Machine-learning estimates, not calculations

| compound | symmetry | case | theory | remark | result |
|---|---|---|---|---|---|
| wurtzite GaN | P63mc | indium atom occupying a gallium site paired with potassium on the gallium site | ML-predicted HSE06 | - | binding energy (positive if they attract) (Fermi level at the valence band's top) -0.01 eV |
| polar orthorhombic HfO2 | - | +2 state of diffusing Co interstitials | estimated r2SCAN | - | hopping barrier for long-range diffusion 2.76 eV |
| 4H-SiC | - | magnesium atom occupying a carbon site paired with a sodium interstitial | surrogate HSE06 | shallow levels aren't counted | +2/+1 level, VBM-referenced 0.53 eV |
| Al2O3 | R-3c | Cr migration by the interstitial mechanism, corundum, charge 0 | ML-HSE06 | - | migration barrier 3.15 eV |
| Ge | - | vanadium substitutional complexed with an Ag substitutional | ML-predicted HSE06 | - | binding energy (energy released on pairing) for neutral defects 1.52 eV |
| wurtzite BeO | P63mc | extra Co atom between lattice sites as a nearest neighbour of La on the Be sublattice | estimated HSE06 | - | binding energy of the complex formed via La_Be(+1) + Co_i(-1) → La_Be–Co_i(0) 2.09 eV |
| zinc-blende GaAs | - | Mo_Ga-N_As pair | ML-estimated HSE06 | - | defect-pair binding energy for Mo_Ga(-1) + N_As(0) → Mo_Ga–N_As(-1) 0.56 eV |
| rhombohedral LaAlO3 | - | Zn on La's site next to interstitial Ni | ML-HSE06 | - | binding energy of the pair in charge state -3 1.43 eV |
| monoclinic ZrO2 | P21/c | Nb on Zr's site next to interstitial vanadium (V, which isn't a vacancy) | ML-predicted HSE06 | shallow levels aren't counted | double donor level (1+/2+) above Ev 3.4 eV |
| bixbyite Sc2O3 | - | nearest-neighbor pair of an extra, interstitial chlorine atom and a Mg_Sc substitution | ML-HSE06 | - | binding energy (positive if they attract) (Fermi level at the conduction band's bottom) 0.2 eV |
| α-quartz SiO2 | - | nearest-neighbour pair of interstitial O and one Li atom in an interstitial position | ML-estimated HSE06 | shallow levels aren't counted | +1/0 level, VBM-referenced 2.7 eV |
| anatase TiO2 | - | Sn_Ti-Zr_Ti complex | ML-estimated HSE06 | - | binding energy of the 0 complex -0.06 eV |
| cubic BN | - | single B vacancy immediately neighbouring substitutional Ga on the N site | estimated HSE06 | shallow levels aren't counted | -1/-2 ionization level above the VBM 4.22 eV |
| bixbyite In2O3 | Ia-3 | substitutional Na on the In sublattice next to the O vacancy | ML-predicted HSE06 | - | binding energy (Fermi level at mid-gap) 2.06 eV |
| wurtzite AlN | - | Ga_Al substitutional defect with N occupying one Al site as its nearest neighbour | ML-estimated HSE06 | - | defect-pair binding energy for Ga_Al(0) + N_Al(0) → Ga_Al–N_Al(0) 0.13 eV |
| diamond cubic Si | - | bismuth replacing a silicon atom next to palladium substituting for silicon | estimated HSE06 | - | neutral-state association energy 0.82 eV |
| romarchite (tin monoxide) | - | yttrium on the tin site complexed with interstitial vanadium | estimated HSE06 | shallow levels aren't counted | (2+/+) CTL above the VBM 0.55 eV |
| rutile SnO2 | P42/mnm | Fe on Sn's site next to Lu on Sn's site | ML-estimated HSE06 | - | charge-neutral pair binding energy 1.06 eV |
| YOF | R-3m | migration of interstitial manganese, rhombohedral, charge +3 | ML-predicted HSE06 | - | migration barrier 2.06 eV |
| Hf0.5Zr0.5O2 in hafnia's polar orthorhombic form, with Hf and Zr in alternate (001) planes | - | Cu_i defect paired with Sc at a site normally held by Hf at nearest-neighbour distance | ML-estimated HSE06 | - | energy released by the reaction Sc_Hf(-1) + Cu_i(+2) → Sc_Hf–Cu_i(+1) 0.7 eV |
| β-Ga2O3 | C2/m | interstitial Be and the N_O substitutional defect side by side | ML-HSE06 | - | Fermi-level-dependent binding energy at the host's own trapped hole's level -3.02 eV |
| Y2O3 | Ia-3 | Mg in interstitial configuration carrying total charge 0, bixbyite | ML-HSE06 | - | migration barrier 1.02 eV |
| rock-salt MgO | - | first-neighbour pair formed by As at a site normally held by O and a single Re atom replacing Mg | surrogate HSE06 | shallow levels aren't counted | +2/+1 ionization level above the VBM 2.77 eV |
| CaF2 | Fm-3m | Zr on Ca's site next to interstitial Cr | surrogate HSE06 | - | binding energy, neutral complex from neutral partners 1.04 eV |
| hexagonal La2O3 | - | hafnium at a lanthanum site next to a chromium atom at an interstitial site | estimated HSE06 | shallow levels aren't counted | +3/+2 ionization level above the VBM 2.81 eV |
| β-Si3N4 | - | nearest-neighbor pair of substitutional Li on the Si sublattice and As substituting for Si | ML-predicted HSE06 | shallow levels aren't counted | transition level below conduction band (0/-1) 4.3 eV |
| zinc-blende ZnSe | - | Cd at a Zn site paired with Mo in place of one Zn atom | surrogate HSE06 | - | defect-pair binding energy for Cd_Zn(0) + Mo_Zn(+1) → Cd_Zn–Mo_Zn(+1) 0.13 eV |
| zinc-blende InP | - | complex of O substituting for P and one Li atom in an interstitial position at nearest-neighbour separation | ML-estimated HSE06 | - | binding energy of the +1 complex 0.2 eV |